Learned estimates of DFT results for real and hypothetical materials

When YScAs2 in C2, #5 is calculated with ML-r²SCAN, the formation energy is -1.65 eV/atom.
When Sb (0001)/ML MoSSe (Se side down) is calculated with ML-r2SCAN+rVV10 with HSE06 band edges (remark: this method failed a lab check), the electron barrier is 0.51 eV.
When Y8Zr12Co6BiP6 in P3m1, #156 is calculated with ML-r²SCAN, the estimated band gap is 0.00 eV.
When Al0.4375Ga0.5625As0.3125P0.6875/GaP, coherently strained to (110)-oriented GaAs is calculated with ML-HSE06+SOC (remark: this method failed a lab check), the hole barrier from the first layer into the second is -0.13 eV.
When Al (110)/ML HfS2 is calculated with ML-r2SCAN+rVV10, the unrelaxed work of separation is 0.73 J/m².
We ran ML-r2SCAN+rVV10 with HSE06 band edges on the body-centered cubic Nb (110)/tetragonal Ba3TiS5 (001) interface (remark: this method failed a lab check) and found that its electron barrier is 0.31 eV.
We ran ML-r²SCAN on Be3Nb on a-SiO2 (remark: a learned potential made the glass) and found that its unrelaxed work of separation is 2.21 J/m².
When a (11-20)-oriented surface of Ba2HoBiO6 in R-3, #148 is calculated with ML-r²SCAN (remark: 4f levels left out), the ionization potential is 5.72 eV.
When ScFe3Al2 in P-3m1, #164 is calculated with ML-PBEsol, the bulk modulus is 155 GPa.
When the orthorhombic Ti3B4 (001)/cubic NaCl (100) interface is calculated with ML-r2SCAN+rVV10 with HSE06 band edges (remark: this method failed a lab check), the electron barrier is 0.72 eV.
When an oxygen interstitial in CsTl5O8 in P-1, #2 is calculated with ML-DD-RSH-CAM (remark: further charges may be stable), the transition level above valence band (0/-1) is 2.12 eV.
When Sr8Y3ScF28 in R-3, #148 is calculated with ML-r²SCAN, the hole mass is 20.2 m_e.
When P4/nmm ThOTe(001) on P4/nmm CaHCl(001) is calculated with ML-r2SCAN+rVV10 (remark: this method failed a lab check), the work of separation is 0.29 J/m².
We ran ML-r2SCAN+rVV10 with HSE06 band edges on Fm-3m LiI(100) on Pa-3 PtP2(100) and found that its valence offset (film less substrate) is -1.10 eV.
When the (11-20) surface of RaSr7MnTi7O24 in R3m is calculated with ML-r²SCAN, the surface energy is 1.30 J/m2.
We ran ML-r²SCAN on a neutral boron vacancy in YB2C in Pbam, #55 (B-rich regime) and found that its formation energy is 2.22 eV.